Estimates, from a fitted model

Table. ML-estimated enthalpy of formation [eV/atom].
Er3S4 -2.32
TmBr3 -2.16
AsAg7O6 -0.53
Cs2Na4LaScCl12 -2.37
Eu5Sn3 -0.82
SmRh3 -0.51
K3NbF8 -3.27
orthorhombic MoCu4 (Pnma) 0.14